Estimates from a network trained on simulations for real and hypothetical materials (not calculations):

When the (011) surface of DyPdAs (space group Pnma) is calculated with ML-r2SCAN, the work function Φ is 3.08 eV.
When the (310) facet of AgMo2Te4 (space group Fd-3m, No. 227) is calculated with ML-r2SCAN+rVV10, the work function Φ is 4.85 eV.
We ran ML-r2SCAN on the (111) facet of Al4Ba3Ir9Ni8 (space group P4/mmm, No. 123) and found that its work function Φ is 3.44 eV.
When the (0001) facet of Br2Hg2Sb (space group R-3m, No. 166) is calculated with ML-r2SCAN, the work function Φ is 5.56 eV.